Machine-learning estimates, not calculations

{"formula": "Pm-3m NdCd(100) on P-3m1 Ni2In3(0001)", "xc": "surrogate r2SCAN+rVV10", "work of separation per unit area [J/m²]": 2.5}
{"formula": "chromium aluminum carbide (10-10) with a technetium(10-10) overlayer", "xc": "surrogate r2SCAN+rVV10", "work of separation per unit area [J/m²]": 3.6}